ML estimates

When the single-layer molybdenum diselenide/niobium diselenide interface is calculated with ML-r²SCAN+rVV10 with HSE06 band edges (remark: this method failed a lab check), the φBn is 1.6 eV.
We ran ML-r²SCAN+rVV10 with HSE06 band edges on the single-layer MoSi₂N₄/platinum(100) interface (remark: this method failed a lab check) and found that its φBn is 1.3 eV.
When the single-layer hafnium disulfide/CuZn(110) interface is calculated with ML-r²SCAN+rVV10 with HSE06 band edges (remark: this method failed a lab check), the φBn is 0.3 eV.
When the single-layer molybdenum disulfide/vanadium nitride (100) interface is calculated with ML-r²SCAN+rVV10 with HSE06 band edges (remark: this method failed a lab check), the φBn is 0.2 eV.